Sc$_4$Ni$_3$Ir in Pmmm
functional: ML-r²SCAN
real part of the relative permittivity at 633 nm: -2.4

ErZn$_{13}$Ge$_2$IrPd$_2$Ru in P4/nmm
functional: ML-r²SCAN
optical absorption per unit volume of a small spherical particle in water between 700 and 1350 nm: 5.00 μm²/μm³

LaZn$_4$Al$_8$ in I4/mmm
functional: ML-r²SCAN
reflectivity at the bottom of the spectral dip: 73.7 %

CuC8H16Se4Br in I4
functional: ML-r2SCAN+rVV10
hole effective mass m$_h$* in the (001) plane: 20.3 m_e

Fr$_8$H$_5$F$_3$ in R$\bar{3}$m
functional: ML-r2SCAN+rVV10
calculated density: 6.29 g cm⁻³

Pd$_5$PtZr$_6$ in Immm
functional: ML-r²SCAN
−ε$_1$/ε$_2$ at 633 nm: 1.00

SrCa$_2$Ru in R$\bar{3}$m
functional: ML-r²SCAN
ρ$_{0λ}$ product: 35.4 ×10⁻¹⁶ Ω m²

Na2K2RuO4 in C2/m, at 300 K
functional: ML-r²SCAN
phononic part of the thermal conductivity: 3.09 W m⁻¹ K⁻¹

CuBiCa$_2$ in R$\bar{3}$m, C at the Bi position, in the growth that favours it most
functional: ML-r2SCAN with HSE06 band edges
remark: further charges may be stable
defect formation energy of the -1 charge state for E$_F$ at the valence band edge: 3.13 eV

La$_2$Hf$_2$O$_7$ in Fd$\bar{3}$m, at 300 K
functional: ML-r²SCAN
phononic part of the thermal conductivity: 2.82 W m⁻¹ K⁻¹

Hf$_4$Ti$_{12}$SnBi$_3$ in R$\bar{3}$m
functional: ML-r²SCAN
reflectivity at 633 nm: 54.8 %

CeGeO$_3$ in Pnma, (100) face, from the bulk band edges
functional: ML-r2SCAN+U
E$_{vac}$ − E$_{CBM}$: 3.75 eV

perovskite SmScO$_3$
functional: ML-r²SCAN
stiffness coefficient c$_{13}$: 130 GPa

TiVSb$_3$Te$_5$S$_2$ in R$\bar{3}$m
functional: ML-r2SCAN+rVV10
ω$_p$,min: 0.58 eV

Tl$_2$Te$_5$ in I4/m
functional: ML-r2SCAN+rVV10 and r2SCAN
total integrated IR intensity: 1756 km/mol

Y$_2$MnNiSi$_2$ in P2$_1$/m
functional: ML-r²SCAN
speed of sound (transverse waves): 3.44 km s⁻¹